Note: every value here is a machine-learned estimate of the named method's result; none was calculated or measured. Some random noise has been added.

Checked the ML-predicted DFT-HSE06 association energy (isolated defects minus complex) for neutral pair from neutral constituents for the fluorine-bromine pair (F$_\text{i}$–Br$_\text{Si}$) in zinc-blende SiGe (alloy in an ordered configuration) and got about 1.92 eV.
Q: What is the ML-predicted DFT-HSE06 total complex binding energy (summed formation energies of the neutral constituents minus that of the neutral cluster) for a dopant-vacancy complex of composition P3GaV in diamond-cubic Ge? A: 5.1 eV.
Estimated trapping energy (energy released when the neutral cluster binds one more neutral interstitial) for diamond cubic Si (Fd-3m, cubic) containing interstitial Ru attached to the Bi3V cluster (ML-predicted DFT-HSE06): 1.59 eV.
Q: What is the ML-predicted DFT-HSE06 incremental binding energy (separate cluster and interstitial minus the combined complex, all neutral) for diamond cubic Si (Fd-3m) containing one Cr atom in an interstitial position attached to a dopant-vacancy complex of composition Al3V? A: 2.2 eV.
Within the ML-predicted DFT-HSE06 approximation, the attachment energy (one extra neutral interstitial joining a neutral cluster, positive if bound) for the complex formed when interstitial Ag joins a vacancy decorated with two Te on adjacent substitutional sites in Ge takes the value 2.5 eV.
What does ML-predicted DFT-HSE06 give for the Eb (neutral pair from neutral constituents, isolated defects minus complex) of an iron interstitial defect adjacent to antimony incorporated on the oxygen sublattice in rhombohedral perovskite AlLaO3? 3.27 eV.
Checked the ML-predicted DFT-r2SCAN interfacial dopant segregation energy for the Be_Si substitutional defect at the SiGe(001) face beneath a layer of GdSi (FeB type) (remark: an idealized interface) and got -1.80 eV.
The short answer is that the ML-predicted DFT-HSE06 binding energy (positive if they attract) (between neutral defects) for Ta on Si's site next to interstitial Ni in diamond cubic Si (Fd-3m) is about 2.7 eV.
For a layer of Cu(001) on a substrate of Al₂O₃(0001) (corundum type) with an amount of N equivalent to 1/2 ML sandwiched between them (remark: not checked against measurements), the relaxed separation work expected from ML-predicted DFT-r2SCAN is about 0.5 J/m^2.
For the (C_O + Zrᵢ) complex in rutile GeO₂, the binding energy (positive if bound) for neutral defects expected from ML-predicted DFT-HSE06 is about 3.63 eV.
The table lists the ML-predicted r²SCAN+rVV10 work of separation for Ag(001) on rutile-type MgF₂(100) with an amount of O equivalent to 0.30 ML between them (remark: this method failed a lab check: a work of adhesion's change between two substrates) as about 0.6 J/m^2.
The ML-predicted DFT-HSE06 data give the binding energy of the complex for neutral defects (positive means attraction) for the Cu–F complex (Cu_i–F_O) in MgO (Fm-3m) as 0.2 eV.
When a nearest-neighbor Ta_Si–Zr_i pair in zinc-blende SiGe (alloy in an ordered configuration) is treated with ML-predicted DFT-HSE06, the binding energy (positive if they attract) (between neutral defects) is about 1.75 eV.
Within ML-predicted DFT-r2SCAN, the work of separation after relaxation for NiAl(110) on Si-terminated 312 MAX-type Ti₃SiC₂(0001) with S impurities at 7.8e14 cm⁻² trapped beneath the film (remark: not checked against measurements) comes to 0.1 J/m^2.
